Crystal	Space group	Method	Remark	Result
(102) Ga32As8P23N surface	I-42m, No. 121	ML-DFT-r2SCAN	-	surface energy 0.86 J/m²
amorphous Al90Nb10 oxide	-	ML-DFT-r2SCAN	a learned potential made the glass	static dielectric constant 10.0
amorphous Y68N32 (mass density 2.289 g cm⁻³)	-	ML-DFT-r2SCAN	a learned potential made the glass	static dielectric constant 16.4
Al0.375In0.625P/GaP0.1875As0.8125 heterojunction, (001) orientation, at the in-plane lattice constant of GaAs	-	ML-HSE06 + spin-orbit coupling	this method failed a lab check	electron barrier from the first layer into the second -0.19 eV
In0.375Ga0.625As0.375Sb0.625/Al0.8125In0.1875As heterojunction, (110) orientation, at the in-plane lattice constant of InAs	-	ML-HSE06 + spin-orbit coupling	this method failed a lab check	hole barrier from the first layer into the second 0.66 eV
C22H26CdN4O6	C2/c, No. 15	ML-r²SCAN+rVV10	-	predicted band gap 3.48 eV
Pm-3m YZn(110) on Pna21 CdP2(100)	-	ML-r²SCAN+rVV10 with HSE06 band edges	this method failed a lab check	electron barrier 0.74 eV
ZrO2–MgRu interface	-	ML-DFT-r2SCAN	a learned potential made the glass; this method failed a lab check	effective work function 3.56 eV